Surrogate-model predictions

estimated HSE06 predicts that Nb on Hf's site next to W on Hf's site in m-HfO2 (remark: shallow levels aren't counted) has a thermodynamic charge transition level (0/-1) from the valence band of 4.49 eV.

ML-HSE06 predicts that Cu substituting for Al and Ga occupying one O site on neighbouring sites in theta-Al2O3 (remark: shallow levels aren't counted) has a ε(+1/0) referenced to the valence band edge of 3.24 eV.